Surrogate-model predictions

ML-r2SCAN+rVV10 gives Ir(001) deposited on fluorite-type BaF2(111) (remark: this method failed a lab check: a work of adhesion's change between two substrates) a separation work of 0.69 J/m^2. ML-r2SCAN+rVV10 predicts that Sr2Ru3O10(10-1) with a TaRu(110) overlayer has an ideal work of separation (W_sep) of 5.15 J/m^2.